Values estimated by a neural network for materials that may not exist (not simulated directly):

crystal, space group, method, remark, result
crystalline ZrC in contact with a-Al2O3, -, ML-DFT-r2SCAN, a learned potential made the glass; this method failed a lab check, metal gate effective work function 4.32 eV
Zr2PbSb, "P6_3/mmc, #194", ML-DFT-r2SCAN, without LO-TO splitting, ω_max(Γ) 207 cm-1